Mg1.044Ni0.904Co0.0384Pt0.0096 (Pm-3m, no. 221); ML-estimated thermal expansion coefficient α; 17 10⁻⁶ K⁻¹